Ga2BiP9O27 in #63, for T = 300 K by ML-DFT-r2SCAN => median τ of heat-carrying phonons 4.7 ps